Rough figures, taken from calculations and perturbed at random

zinc-blende InP, Si_In-V_P pair | approximate HSE06 | distance of the +2/+1 level below the conduction band: -0.08 eV
monoclinic HfO2 (P21/c), 1NN complex of interstitial O with Zr substituting for Hf | approximate HSE06 | CBM-referenced depth of ε(+2/0): 4.28 eV
wurtzite AlN, Si_Al-N_i complex | approximate HSE06 (remark: the host may rearrange around Si_Al–N_i(-2)) | transition level below conduction band (0/-2): 0.7 eV
cubic BN, Mg_B-Si_B pair | approximate HSE06 (remark: at or just beyond a band edge in HSE06) | energy of the 0/-2 transition below the conduction band bottom: -0.07 eV
β-Si3N4, Al on Si's site next to C on N's site | approximate HSE06 | transition level below conduction band (-1/-2): 2.91 eV
zinc-blende SiGe, substitutional As on the Si site paired with P on the Si sublattice at nearest-neighbour distance, an ordered alloy | approximate HSE06 (remark: As_Si–P_Si(+1) can rearrange into a lower defect; As_Si–P_Si can rearrange into a lower defect) | +2/+1 transition level relative to the CBM (downward): 0.53 eV
bulk 2H-WSe2, H interstitial and the Se vacancy side by side | approximate HSE06 | transition level below conduction band (0/-1): 0.26 eV